ML-GGA-PBEsol gives Sc3Ge2 [P63mc] an electrical resistivity at 300 K of 105 μΩ-cm. ML-r²SCAN predicts that Ti2SnN [Amm2] has an electrical resistivity at 300 K of 27.4 μΩ-cm. ML-r²SCAN gives BiTl3Te2 [Immm] an electrical resistivity at 300 K of 53 μΩ-cm. ML-GGA-PBEsol predicts that MgCo2B2 [I4/mmm] has an electrical resistivity at 300 K of 12.7 μΩ-cm. ML-GGA-PBEsol gives PtZn3 [Pmmn] an electrical resistivity at 300 K of 9.3 μΩ-cm. ML-r²SCAN predicts that BaCrMoTe4 [P-1] has an electrical resistivity at 300 K of 195 μΩ-cm. ML-r²SCAN predicts that V4Ru5Zn [P4/mmm] has an electrical resistivity at 300 K of 45.5 μΩ-cm. ML-GGA-PBEsol predicts that AuVTe4 [I4mm] has an electrical resistivity at 300 K of 102 μΩ-cm. ML-r²SCAN gives ZnPt4Sn [F-43m] an electrical resistivity at 300 K of 51 μΩ-cm. ML-r²SCAN gives YPt2Sb [Fm-3m] an electrical resistivity at 300 K of 75 μΩ-cm. ML-GGA-PBEsol predicts that CaHf7Nb14Zn3Ge9 [P2/m] has an electrical resistivity at 300 K of 70 μΩ-cm. ML-r²SCAN predicts that Pt2Pd2In [P-6] has an electrical resistivity at 300 K of 15.0 μΩ-cm. ML-r²SCAN predicts that YPd5P2 [Immm] has an electrical resistivity at 300 K of 63 μΩ-cm. ML-r²SCAN gives Zr2AlN MAX phase an electrical resistivity at 300 K of 24.1 μΩ-cm. ML-GGA-PBEsol predicts that MnRhTe [P-62m] has an electrical resistivity at 300 K of 86 μΩ-cm. ML-PBEsol + SOC gives Mn3CuSnIr4 [P-6m2] an electrical resistivity at 300 K of 42.7 μΩ-cm. ML-GGA-PBEsol gives Gd2Co2GaC [Immm] an electrical resistivity at 300 K of 56 μΩ-cm. ML-r²SCAN predicts that BaNi9Bi2Au2 [P4332] has an electrical resistivity at 300 K of 43.7 μΩ-cm. ML-r²SCAN predicts that LaCu2In2 [I4/mmm] has an electrical resistivity at 300 K of 19.9 μΩ-cm. ML-r²SCAN predicts that NiPd3Si4 [P21/m] has an electrical resistivity at 300 K of 16.3 μΩ-cm. ML-r²SCAN predicts that ZrTiAs [I4/mmm] has an electrical resistivity at 300 K of 20.2 μΩ-cm. ML-r²SCAN gives Nb2MoCr [P-4m2] an electrical resistivity at 300 K of 15.0 μΩ-cm. ML-r²SCAN gives Ba3H9Pd2Pt [I4/mcm] an electrical resistivity at 300 K of 33.6 μΩ-cm. ML-PBEsol + SOC predicts that Ca2Ga2Cu [Immm] has an electrical resistivity at 300 K of 27.5 μΩ-cm.